Estimated by a model fitted to DFT

Q: What does estimated HSE06 give for a complex of Lu at a Ga site and an extra, interstitial Ga atom in β-Ga2O3?
A: The binding energy, neutral complex from neutral partners is 0.23 eV.

Task: estimate the estimated HSE06 result for the B_Ga-Fe_i pair in wurtzite GaN (P63mc).
Answer: binding energy (attraction positive) for B_Ga(0) + Fe_i(0) → B_Ga–Fe_i(0) 0.79 eV

Task: estimate the surrogate HSE06 result for a complex of nitrogen in place of one oxygen atom and a hafnium vacancy in monoclinic HfO2 (P21/c).
Answer: charge-neutral pair binding energy 4.17 eV

Task: estimate the estimated HSE06 result for the Mg_Si-Na_Si complex in low quartz (SiO2).
Answer: binding energy of the complex formed via Mg_Si(0) + Na_Si(-1) → Mg_Si–Na_Si(-1) 3.98 eV